Crystal  Space group  Theory  Splitting between the top valence band and the next same-spin band [eV]
orthorhombic Cu2ZrO5  #63  ML-r2SCAN meta-GGA  0.007
BaPtCo2F8  P-1  ML-r2SCAN+U  0.119
tetragonal Pb2CuO2Br2  #139  ML-r2SCAN+rVV10  0.408
monoclinic KCrP2S7  #5  ML-r2SCAN meta-GGA  0.045
monoclinic Ca2BeNp3O12  #15  ML-r2SCAN meta-GGA  0.012
orthorhombic BaMnPb2Se4  #63  ML-r2SCAN+rVV10  0.047
tetragonal Ir8H24Si4MnN2Sb10  #82  ML-r2SCAN+rVV10  0.113
monoclinic LiOsONCl5  #11  ML-r2SCAN+rVV10  0.004
Sr2CrSbO6  P21/c  ML-r2SCAN+U  0.013
monoclinic Na2Ti2MnO6  #12  ML-r2SCAN+U  0.088
trigonal Ba3MnCo2O8  #164  ML-r2SCAN+U  0.005
monoclinic CuSiP2H7N12  #4  ML-r2SCAN+rVV10  0.020
monoclinic Cs3Ba2NpSe6  #12  ML-r2SCAN+rVV10  0.065
hexagonal Ra3Na3Zr3V3O17  #194  ML-r2SCAN+U  0.003
monoclinic RuSi2O6  #15  ML-r2SCAN+U  0.032
cubic SrV2O5  #223  ML-r2SCAN+U  0.004
monoclinic KRb14La14Pu7HS43  #12  ML-r2SCAN+rVV10  0.026
C5Na6N2NiO6  P-1  ML-r2SCAN+U+rVV10  0.116
KVHTe2O7  Pbam  ML-r2SCAN+U  0.002
tetragonal Mn2TiF8  #82  ML-r2SCAN+U  0.041
RbK2GdF6  C2/m  ML-r2SCAN meta-GGA  0.008
tetragonal InGeMoTe6  #102  ML-r2SCAN+U  0.019
Pr2CuCoO6  R-3  ML-r2SCAN+U  0.039
NaEuN4O12  P21/c  ML-r2SCAN meta-GGA  0.000